A fitted model's guesses for known or invented materials (not simulated directly):

TaLi$_{3}$S$_{4}$ [C2/c], Ta$_{\mathrm{Li}}$ by ML-HSE06 (remark: further charges may be stable) → charge-state transition level (+1/0) referenced to the VBM 2.31 eV
InO [I4/mmm], Cl$_{\mathrm{O}}$ by ML-r2SCAN with HSE06 band edges (remark: further charges may be stable) → charge-state transition level (+1/0) referenced to the VBM 1.58 eV